Estimates, from a fitted model

# ML-estimated Young's modulus E [GPa]
Sm₂Mn₃Ag₉P₇: 100
Ta0.58V0.42C: 502
ScTiNb: 90
Zr₀.₇₇Nb₀.₂₃B₂: 527
EuHfMoC3: 270
Ga₀.₉₄Fe₀.₀₆: 90
Yb₃NbO₇ (Fm3̄m, No. 225): 200
Ba₀.₈Ca₀.₂HfN₂: 160
Ti₀.₃₉Ta₀.₅₈V₀.₀₂₁Nb₀.₀₀₉C: 525
TmCr₆Ge₆: 200
LaYbHoErSi4O14 (C2/m): 170
Ag₃GaCl₆: 17
K₀.₇Cs₀.₃: 2.3
MoYbV: 90
TbSb₂SiC: 90
Ti₂.₄Ni₂Sn₀.₆: 160
TaC₀.₉₃₀₆Ti₀.₀₀₉₄: 505
AgPb2: 35
Sr₆GeO₈ (Fm3̄m, No. 225): 140
Ti₀.₉₄Hf₀.₀₆N: 460
ScV₂: 68
Cs₀.₇K₀.₃YPdO₃: 120
SiSn5: 63
Sc₀.₇Ta₀.₃C: 350
YZn₀.₃₉Ge₁.₆₁: 120
Mg₄Ba₉Bi₉: 41
TbFe₂N₂: 210
TaC₀.₄₉₅N₀.₄₉₅: 470
SnSiO₄: 200
NbTiSb: 150
Cr(MnO)₂: 150
LaNi₄.₆₁Al₀.₃₉ (P6/mmm, No. 191): 160